ML-DFT (r2SCAN) gives As deposited on a-HfO₂ (remark: a learned potential made the glass; this method failed a lab check) an effective work function of 4.3 eV.
ML-DFT (r2SCAN) predicts that crystalline NbZr on amorphous HfSiO4 (remark: a learned potential made the glass; this method failed a lab check) has an effective work function of 3.9 eV.
ML-DFT (r2SCAN) predicts that crystalline HfTaC₂ deposited on a-ZrO₂, with 7 O/nm² at the interface (remark: a learned potential made the glass; this method failed a lab check) has an effective work function of 3.6 eV.
ML-DFT (r2SCAN) gives Pd₃Hf deposited on a-HfO₂ (remark: a learned potential made the glass; this method failed a lab check) an effective work function of 4.2 eV.
ML-DFT (r2SCAN) predicts that Ru₃Cd deposited on a-HfSiO₄ (remark: a learned potential made the glass; this method failed a lab check) has an effective work function of 4.2 eV.
ML-DFT (r2SCAN) gives crystalline V₃Zr deposited on a-ZrO₂ (remark: a learned potential made the glass; this method failed a lab check) an effective work function of 3.6 eV.
ML-DFT (r2SCAN) gives Os₃Al deposited on a-Al₂O₃ (remark: a learned potential made the glass; this method failed a lab check) an effective work function of 4.2 eV.
ML-DFT (r2SCAN) predicts that crystalline HfNbN₂ deposited on a-Al₂O₃, with 2 O/nm² at the interface (remark: a learned potential made the glass; this method failed a lab check) has an effective work function of 4.1 eV.